YGa on an AlN(10-10) substrate / ML-r2SCAN with HSE06 band edges (remark: this method failed a lab check) / electron injection barrier: 2.4 eV
Sr4NpN5 (No. 15) / ML-r2SCAN / r2SCAN-BTE orientationally averaged lattice thermal conductivity at room temperature in the isotopically pure limit: 4 W/mK
Cs3LiSn4 (No. 63) / ML-HSE06 / ε∞: 7.7
Si0.57Ga0.32Zr0.11O1.84 glass / ML-r2SCAN+rVV10 (remark: a learned potential made the glass) / ΔEf: -2.7 eV/atom